# Machine-learning estimates for possibly hypothetical materials (not calculations)

compound	space group	functional	predicted bandgap [eV]
AsPSnZn	I2_12_12_1	ML-DD-r²SCANH with spin-orbit coupling	1.12